Surrogate-model predictions

Within ML-estimated r2SCAN+rVV10, the cubic CdTe(100)/tetragonal SrHCl(001) interface is found to have a work of separation of 0.21 J/m².